Learned estimates of DFT results for materials that may not exist (not simulated directly)

ML-r2SCAN run on Rh5Ag15Ga21Zr2Hf (space group Imm2) finished: max. plasma freq. = 3.76 eV
ML-HSE06 + SOC run on Ge0.09375Si0.90625/Ga0.6875In0.3125P on a (001) Si0.75Ge0.25 substrate finished: estimated bandgap of the first layer = 1.05 eV